Machine-learning estimates, not calculations

1. hexagonal GaN(112̄0) on top of tetragonal BaSrTi₂O₆(100) [perovskite (110)]: estimated r2SCAN+rVV10 work of separation 1.19 J m⁻²
2. δ-TaNi₃(010) on top of face-centered cubic Rh(110): estimated r2SCAN+rVV10 work of separation 5.41 J m⁻²
3. fcc Cu(100) on top of α-Ga(111): estimated r2SCAN+rVV10 work of separation 2.43 J m⁻²
4. cubic Ir(110) on top of tetragonal ZnGa₂Se₄(001): estimated r2SCAN+rVV10 (remark: this method failed a lab check: work of separation) work of separation 2.84 J m⁻²
5. P63/mmc Ta2GaC(0001) on Pm-3m ZrRh3(111): estimated r2SCAN+rVV10 work of separation 5.41 J m⁻²
6. orthorhombic CoGe₂(201) on top of orthorhombic Sr₂Nb₂O₇(010): estimated r2SCAN+rVV10 (remark: this method failed a lab check: work of separation) work of separation 0.56 J m⁻²
7. Pmmn Cu3Al(001) on P63/mmc Nd(0001): estimated r2SCAN+rVV10 work of separation 2.61 J m⁻²
8. cubic YIr₂(110) on top of body-centered cubic V(110): estimated r2SCAN+rVV10 work of separation 5.25 J m⁻²
9. orthorhombic TiSi(001) on top of orthorhombic BaCO₃(001): estimated r2SCAN+rVV10 (remark: this method failed a lab check: work of separation) work of separation 1.28 J m⁻²
10. P63/mmc Co(0001) on Fm-3m YB12(111): estimated r2SCAN+rVV10 work of separation 5.49 J m⁻²
11. tetragonal Mo₂B(101) on top of body-centered cubic Li(110): estimated r2SCAN+rVV10 work of separation 2.35 J m⁻²
12. body-centered tetragonal Pa(101) on top of cubic Si(100): estimated r2SCAN+rVV10 (remark: this method failed a lab check: work of separation) work of separation 3.2 J m⁻²
13. C15 PrPt₂(100) on top of rhombohedral NaScO₂(0001): estimated r2SCAN+rVV10 (remark: this method failed a lab check: work of separation) work of separation 1.41 J m⁻²
14. cubic Pd₁₃Te₃(100) on top of tetragonal InGaP₂(001) [zincblende (100)]: estimated r2SCAN+rVV10 (remark: this method failed a lab check: work of separation) work of separation 2.38 J m⁻²
15. In(101)/rock salt-type NaF(110): estimated r2SCAN+rVV10 (remark: this method failed a lab check: a work of adhesion's change between two substrates) work of separation 0.44 J m⁻²
16. P-421m BaS3(001) on I222 Ag2BaSnS4(001): estimated r2SCAN+rVV10 work of separation 0.66 J m⁻²